Estimates, from a fitted model

// Ca26In9Ru8 intermetallic: ML-estimated melting temperature is 940 K
// InIBr8: ML-estimated melting temperature is 433 K
// I2O7 (C2/c): ML-estimated melting temperature is 419 K
// dibromine trioxide: ML-estimated melting temperature is 327 K